Room-temperature ML-estimated atomic volume Ω of Ga5 O12 Sc3: 10.9 Å³
Typical ML-estimated volume per atom of Sr2FeCuCa2S6: 24.1 Å³ per atom
Thanks — so As4 I4 has an ML-estimated formation enthalpy of -0.09 eV/atom, right?
ML-estimated energy of formation of Na2 O3 Ti1 is -2.6 eV/atom at RT.
Hi all, just a reminder that the ML-estimated average volume per atom of Ga1 H8 N4 Rb1 (No. 85) is 10.7 Å³.
Ba2 Ca1 O7 Ti2 features an ML-estimated high-frequency dielectric constant of 4.51.
At 300 K, Cl2 Mn1 Sb1 Se1 [No. 63] has an ML-estimated room-temperature thermal conductivity of 1.20 W/(m K).
SmAsH5CO7 is characterized by an ML-estimated volume per atom of 10.05 Å³.
Y0.15In0.85 possesses an ML-estimated Debye temperature of 310 kelvin.
Parameter used for ScH3O3 — ML-estimated Young's modulus: 86 GPa
A: F7 K1 Ni1 Pb1 has an ML-estimated elastic constant C12 of 11.1 GPa.
Br10 C12 S1 (No. 2), ML-estimated atomic volume: 20.5 Å³ (RT)
"La1 Lu1 S3","ML-estimated band gap","2.62 eV"
Panel (b): Bi1 C4 N4 O4 Rb1, room-temperature ML-estimated band-gap energy 2.84 electronvolts.
Example 2.3. Al1 Cr2 Ti1 has an ML-estimated volume per atom of 13.83 Å^3.
For As0.4P3.822C, the room-temperature ML-estimated formation enthalpy is 0.11 eV per atom.